Surrogate-model predictions

[ML-predicted r2SCAN+rVV10] I4/mcm thallium monoselenide (211) on top of C2/m gallium oxide (100): ideal work of separation = 0.39 J/m^2
[ML-predicted r2SCAN+rVV10] P6₃/mcm pentatitanium trisilicide (0001) on top of R-3m Ge₄As₂Te₇(0001) (remark: this method failed a lab check: work of separation): ideal work of separation = 2.42 J/m^2
[ML-predicted r2SCAN+rVV10] P6₃/mmc zirconium(0001) on top of Fm-3m vanadium dihydride (110): ideal work of separation = 3.36 J/m^2
[ML-predicted r2SCAN+rVV10] Cmc2₁ potassium trisulfide (110) on top of R-3m RbSmS₂(0001): ideal work of separation = 0.48 J/m^2
[ML-predicted r2SCAN+rVV10] F-43m NbRuSb(100) on top of Imma zinc orthostannate (001) [spinel (100)]: ideal work of separation = 1.87 J/m^2
[ML-predicted r2SCAN+rVV10] P4/mmm Ba₂Nb₅O₉(001) on top of Fm-3m nickel(111): ideal work of separation = 1.98 J/m^2
[ML-predicted r2SCAN+rVV10] interface between gallium(010) and tantalum(V) nitride (110) (remark: this method failed its lab check): ideal work of separation = 1.17 J/m^2
[ML-predicted r2SCAN+rVV10] Fm-3m niobium nitride (100) on top of R-3m magnesium cyanamide (01-12) (remark: this method failed a lab check: work of separation): ideal work of separation = 1.28 J/m^2
[ML-predicted r2SCAN+rVV10] Pnma Pd₃B(001) on top of Pnma yttrium orthoferrite (100) (remark: this method failed a lab check: work of separation): ideal work of separation = 2.21 J/m^2
[ML-predicted r2SCAN+rVV10] P42/mnm V8N(100) on Ia-3 In2O3(110) (remark: this method failed a lab check: work of separation): ideal work of separation = 3.99 J/m^2
[ML-predicted r2SCAN+rVV10] Pm-3m ZrRh₃(100) on top of C2/m protactinium oxytribromide (10-1) (remark: this method failed a lab check: work of separation): ideal work of separation = 0.92 J/m^2
[ML-predicted r2SCAN+rVV10] P6₃/mmc Ti₂AlC(0001) on top of I-42m NiSi₃P₄(102) (remark: this method failed a lab check: work of separation): ideal work of separation = 3.71 J/m^2
[ML-predicted r2SCAN+rVV10] P4/mbm Hf3Si2(100) on Pnma Co2Si(100): ideal work of separation = 6.02 J/m^2
[ML-predicted r2SCAN+rVV10] Pbcn calcium metaniobate (010) on top of C2/c lutetium niobate (010): ideal work of separation = 1.87 J/m^2
[ML-predicted r2SCAN+rVV10] Amm2 La₄O₄Se₃(100) on top of R-3m magnesium cyanamide (11-20): ideal work of separation = 0.47 J/m^2
[ML-predicted r2SCAN+rVV10] P6₃/mmc Ta₂AlC(0001) on top of Fm-3m Co₂MnAl(100): ideal work of separation = 5.05 J/m^2
[ML-predicted r2SCAN+rVV10] P2₁/m Nb₂Se₃(10-1) on top of P6₃/m Nb₃Se₄(10-10): ideal work of separation = 1.57 J/m^2
[ML-predicted r2SCAN+rVV10] P6₃/mmc Nb₄AlC₃(0001) on top of R-3m KDyS₂(0001) (remark: this method failed a lab check: work of separation): ideal work of separation = 0.4 J/m^2
[ML-predicted r2SCAN+rVV10] I4/mcm Ni2B(110) on C2/m AlNbO4(001) (remark: this method failed a lab check: work of separation): ideal work of separation = 1.25 J/m^2
[ML-predicted r2SCAN+rVV10] Pnma diniobium carbide (100) on top of Im-3m molybdenum(100): ideal work of separation = 5.24 J/m^2
[ML-predicted r2SCAN+rVV10] interface between titanium(0001) and rhenium trioxide (110) (remark: this method has passed no lab check, and failed one on pairs that react): ideal work of separation = 5.16 J/m^2
[ML-predicted r2SCAN+rVV10] interface between bismuth(0001) and B-terminated vanadium diboride (0001) (remark: this method has passed no lab check, and failed one on pairs that react): ideal work of separation = 0.9 J/m^2
[ML-predicted r2SCAN+rVV10] C2 Ni₅Ge₃(110) on top of Pm-3n Nb₃Te(100): ideal work of separation = 3.75 J/m^2
[ML-predicted r2SCAN+rVV10] Fm-3m platinum(111) on top of I4/m Nb₅Te₄(100): ideal work of separation = 1.66 J/m^2
[ML-predicted r2SCAN+rVV10] P6₃/mmc niobium gallium carbide (0001) on top of Pm-3n V₃Ge(111): ideal work of separation = 4.26 J/m^2
[ML-predicted r2SCAN+rVV10] Ccce AuSn₄(010) on top of P6/mmm zirconium diboride (10-11): ideal work of separation = 1.86 J/m^2
[ML-predicted r2SCAN+rVV10] Pnma NiGe(001) on P21/c BaO2H2(001) (remark: this method failed a lab check: work of separation): ideal work of separation = 0.54 J/m^2
[ML-predicted r2SCAN+rVV10] I4/mcm ditantalum boride (001) on top of Pm-3n niobium-germanium(100): ideal work of separation = 4.56 J/m^2
[ML-predicted r2SCAN+rVV10] Im-3m Ir₃Ge₇(110) on top of P-6m2 niobium nitride (10-10): ideal work of separation = 1.61 J/m^2
[ML-predicted r2SCAN+rVV10] Fm-3m Cu(111) on Pa-3 SrN2O6(111) (remark: this method failed a lab check: work of separation): ideal work of separation = 0.46 J/m^2
[ML-predicted r2SCAN+rVV10] Cmcm HfSi2(010) on R-3c InF3(10-14) (remark: this method failed a lab check: work of separation): ideal work of separation = 2.69 J/m^2
[ML-predicted r2SCAN+rVV10] R32 Ni3S2(10-11) on Pm-3m MgAu(111): ideal work of separation = 1.65 J/m^2